ML estimates for real and hypothetical materials (not calculations):

ML-r²SCAN predicts that BeAl₂HfN₄ in Pc, #7 (for T = 300 K) has an isotopically pure lattice thermal conductivity of 25.7 W/(m K).
ML-r2SCAN+U gives tetragonal CuCr₂O₄ in I4₁/amd, #141 (for T = 300 K) an isotopically pure lattice thermal conductivity of 6.4 W/(m K).